Neural-network predictions

With an ML model of a dielectric-dependent hybrid with spin–orbit coupling, we obtain for β-AlIn0.5Ga0.5O3/β-Al0.5In0.25Ga1.25O3 on β-Ga2O3(010) (remark: this method failed a lab check) a conduction-band edge of the second layer above that of the first layer of 0.2 eV.